crystal & space group & functional & effective mass of electrons [m_0] \\
\hline
rubidium cadmium indium phosphide (RbCdInP2) & #146 & ML-r²SCAN+rVV10 & 0.120 \\
C12H10Br2CdN4S2 & C2/c & ML-r²SCAN+rVV10 & 5.6 \\
CsNaLiAlO3 & #129 & ML-r2SCAN & 0.45 \\
ZnCd7Sn7IBr29 & P63mc & ML-r²SCAN+rVV10 & 1.12 \\
LaAcSe3 & Pnma & ML-r²SCAN+rVV10, without spin-orbit coupling, over all directions & 0.52 \\
CsEu(CO3)2 & #26 & ML-r2SCAN & 8.6 \\
calcium aluminum arsenide (Ca3AlAs3) & #64 & ML-r²SCAN+rVV10 & 0.54 \\
La2AlWN5 & Cc & ML-r2SCAN & 1.36 \\
Sr2CoWO6 & C2/m & ML-r²SCAN+U & 2.19 \\
thallium cadmium manganese fluoride (Tl2CdMnF6) & #225 & ML-r²SCAN+U & 0.46 \\
calcium zinc fluoride (CaZnF4) & #36 & ML-r2SCAN & 0.57 \\
ordered CsCuTe3.5Se0.5 & #4 & ML-r²SCAN+rVV10 & 0.59 \\
lanthanum yttrium bismuth oxide (La10Y3Bi13O39) & #1 & ML-r2SCAN & 0.85 \\
C11H10MoGaO4Ir & P-1 & ML-r²SCAN+rVV10 & 7.6 \\
RbTiP2O7 & #14 & ML-r²SCAN+U & 13.6 \\
MgAg2HfF8 & Pmmm & ML-r2SCAN & 0.58 \\
lithium titanium oxide (Li4Ti5O12) & #1 & ML-r2SCAN & 5.1 \\
potassium neptunium fluoride (KNpF6) & #225 & ML-r2SCAN & 31 \\
lithium gold sulfide (LiAuS) & #2 & ML-r²SCAN+rVV10 & 0.40 \\
Ta2WO8 & P1 & ML-r2SCAN & 1.00 \\
manganese copper bismuth oxide (Mn3CuBi6O14) & #36 & ML-r²SCAN+U & 2.23 \\
Ra3InRhO6 & R-3c & ML-r2SCAN & 0.39 \\
cubic double perovskite Sr2ZnMoO6 & - & ML-r2SCAN & 1.88 \\
K3La2(BO3)3 & #38 & ML-r2SCAN & 0.82 \\